Compound & Space group & System & Method & Result \\
\hline
(101) RbCoF4·H2O surface & C2/c & from the bulk band edges & ML-r²SCAN+U & ionisation energy 6.9 eV \\
MoS2 monolayer on a Rh(111) electrode & - & - & ML-r²SCAN+rVV10 & work of separation without relaxation 1.7 J m⁻² \\
DyO4Pa & I41/amd & - & ML-HSE06 hybrid DFT & ε_inf 4.6 \\
AgH2NNiSe2 & I-42d & - & ML-r2SCAN meta-GGA & ε(0) 13 \\